These calculated values have been blurred a little, so none is exact

ordered Hf0.5Zr0.5O2 in Pc, no. 7, substitutional Al impurity at the Zr site neighboring an O-site vacancy (AlZr–VO), long-range-ordered alloy by approximate HSE => (+2/+1) double donor level above the valence band 0.21 eV
rhombohedral LaAlO3 in R-3c, Sr on La's site by approximate HSE => acceptor ionization energy (0/-1) 0.1 eV
diamond (carbon), substitutional As neighboring substitutional N (AsC–NC) by approximate HSE => (+1/0) donor level above the valence band 3.02 eV
beta-gallium oxide, substitutional C impurity at the O site neighboring a substitutional Li impurity at the Ga site (CO–LiGa) by approximate HSE (remark: C_O–Li_Ga(+4) has rearranged away from the named sites) => (+4/+2) transition level above the valence band 2.84 eV
monoclinic hafnium oxide in P21/c, no. 14, substitutional C impurity at the O site neighboring H at an interstitial site (C_{O}–H_{i}) by approximate HSE (remark: C_O–H_i(+5) may not be converged) => (+5/+3) transition level above the valence band 2.17 eV
diamond cubic Si in Fd-3m, Sn on Si's site next to a vacancy of Si by approximate HSE => acceptor ionization energy (0/-1) 0.31 eV
GaAs (gallium arsenide), Ga antisite on the As site neighboring a substitutional N impurity at the As site (GaAs–NAs) by approximate HSE => acceptor ionization energy (0/-1) 0.79 eV
GaN (gallium nitride), substitutional Ca impurity at the Ga site neighboring a substitutional P impurity at the N site (CaGa–PN) by approximate HSE (remark: Ca_Ga–P_N(+5) can rearrange into a lower defect; Ca_Ga–P_N(+5) may not be converged; Ca_Ga–P_N can rearrange into a lower defect) => (+5/+1) transition level above the valence band 0.4 eV